Estimated by a model fitted to DFT

* Si3N4 (space group P63/m), B migration by the interstitial mechanism, β-phase, charge 0: ML-estimated r²SCAN migration barrier 1.09 eV